Surrogate-model predictions

According to ML-r2SCAN+rVV10, Pm-3m Ba3SnO(100) on Fd-3m YRh2(110) has a work of separation of 2.32 J/m².
According to ML-r2SCAN+rVV10, R-3 Mo3Te4(10-11) on Im-3m Nb(110) has a work of separation of 2.24 J/m².
At the ML-r2SCAN+rVV10 level, Li₂Te(110) covered by Pt₂Si(112) (remark: this method failed a lab check: work of separation) shows a work of separation of 1.1 J/m².
At the ML-r2SCAN+rVV10 level, LiYF₄(101) with a Cu(001) overlayer (remark: this method failed a lab check: a work of adhesion's change between two substrates) shows a work of separation of 0.48 J/m².